Formula, Theory, Electron barrier [eV]
interface between Zn (0001) and SrF₂ (110), ML-r²SCAN+rVV10 with HSE06 band edges, 3.7
interface between Al (111) and LiCl (001), ML-r²SCAN+rVV10 with HSE06 band edges, 3.8
interface between Au (111) and YVO₄ (100), ML-r²SCAN+rVV10 with HSE06 band edges, 0.7
Cu(001) on In2O3(0001) (corundum structure), ML-r²SCAN+rVV10 with HSE06 band edges, -0.3
interface between Pb (111) and Li-terminated LiAlO₂ (101), ML-r²SCAN+rVV10 with HSE06 band edges, 2.8
Co(0001) on LaAlO3(10−14) (rhombohedral perovskite structure), ML-r²SCAN+rVV10 with HSE06 band edges, 1.6
interface between Hf (0001) and corundum-type In₂O₃ (0001), ML-r²SCAN+rVV10 with HSE06 band edges, -0.7
Tl(0001) on KCl(001) (rock salt structure), ML-r²SCAN+rVV10 with HSE06 band edges, 2.5
interface between Ni (001) and LaOBr (001), ML-r²SCAN+rVV10 with HSE06 band edges, 1.4
interface between Al (001) and SrHfO₃ (001), ML-r²SCAN+rVV10 with HSE06 band edges, 1.3
Al3Sc(111) on Sc2Si2O7(111) (thortveitite structure), ML-r²SCAN+rVV10 with HSE06 band edges, 1.7
interface between Pt (111) and KBr (001), ML-r²SCAN+rVV10 with HSE06 band edges, 3.1
CuZn(110) on TiO2(101) (anatase structure), ML-r²SCAN+rVV10 with HSE06 band edges, 0.2
RuAl(110) on Li3PO4(010) (lithiophosphate structure), ML-r²SCAN+rVV10 with HSE06 band edges, 4.1
interface between Rh (001) and MgAl₂O₄ (001), ML-r²SCAN+rVV10 with HSE06 band edges, 3.6
interface between Al₃Sc (111) and ZnTiO₃ (101̄4), ML-r²SCAN+rVV10 with HSE06 band edges, 0.9
interface between Cu (111) and CeO₂ (110), ML-r²SCAN+rVV10 with HSE06 band edges, 0.9
interface between Ru (0001) and ThO₂ (111), ML-r²SCAN+rVV10 with HSE06 band edges, 2.5
interface between NiAl (110) and β-gallia-type Ga₂O₃ (100), ML-r²SCAN+rVV10 with HSE06 band edges, 0.3
interface between CuZn (110) and MgF₂ (100), ML-r²SCAN+rVV10 with HSE06 band edges, 2.7
Co(0001) on BaF2(111) (fluorite structure), ML-r²SCAN+rVV10 with HSE06 band edges, 3.3
interface between Tl (0001) and MgF₂ (101), ML-r²SCAN+rVV10 with HSE06 band edges, 2.3
interface between TiN (001) and SnO₂ (110), ML-r²SCAN+rVV10 with HSE06 band edges, -0.6
interface between Ru (0001) and Ti-terminated CaTiO₃ (010), ML-r²SCAN+rVV10 with HSE06 band edges, 0.6
interface between Pt (111) and InTaO₄ (010), ML-r²SCAN+rVV10 with HSE06 band edges, 2.4
interface between Al₃Sc (111) and corundum-type In₂O₃ (112̄0), ML-r²SCAN+rVV10 with HSE06 band edges, -0.7
interface between CuPd (110) and rutile-type SiO₂ (110), ML-r²SCAN+rVV10 with HSE06 band edges, 3.7
interface between CuPd (110) and LiCl (110), ML-r²SCAN+rVV10 with HSE06 band edges, 4.1
interface between Bi (0001) and polar orthorhombic hafnia-type ZrO₂ (110), ML-r²SCAN+rVV10 with HSE06 band edges, 2.6
interface between Ni (111) and Ta₂O₅ (110), ML-r²SCAN+rVV10 with HSE06 band edges, 1.9
interface between K (110) and PbWO₄ (101), ML-r²SCAN+rVV10 with HSE06 band edges, 0.6
interface between Zr (0001) and ZnWO₄ (010), ML-r²SCAN+rVV10 with HSE06 band edges, 0.5